Within ML-r2SCAN, VFe₁₅P₆₄ in C2, #5 is found to have an electron band mass of 4.9 m_e.

Mg₂BeO₃ in P6₁, #169 was studied in ML-r²SCAN, over all directions, where its electron band mass equals 0.45 m_e.

Within ML-r²SCAN+rVV10, BaRbCuSe₂ in Cmme, #67 is found to have an electron band mass of 0.51 m_e.

Ba₂CaS₃ in P-3m1, #164 was studied in ML-r²SCAN+rVV10, where its electron band mass equals 0.46 m_e.

Within ML-r2SCAN, SrCaAl₂Ge₂N₆ in C2, #5 is found to have an electron band mass of 0.36 m_e.

Within ML-r²SCAN+rVV10, Sr3SnI2 in Fddd is found to have an electron band mass of 0.38 m_e.

BaAgB₃S₆ in P-1, #2 (carriers: electrons) was studied in ML-HSE06 with spin-orbit coupling where it matters, over all directions, where its electron band mass equals 1.67 m_e.

KAgRuF₆ in P312, #149 was studied in ML-r2SCAN, where its electron band mass equals 35 m_e.

NaSrYCl6 in P-31c was studied in ML-r²SCAN+rVV10, where its electron band mass equals 4.6 m_e.

Within ML-r²SCAN, without spin-orbit coupling, Sc₂Hf₂O₇ in C2/m, #12 is found to have an electron band mass of 1.51 m_e.

Within ML-r²SCAN+U, K₃Ni₂TaO₆ in C2/m, #12 is found to have an electron band mass of 5.6 m_e.

NiP₂O₇ in P2₁, #4 was studied in ML-r²SCAN+U, where its electron band mass equals 1.75 m_e.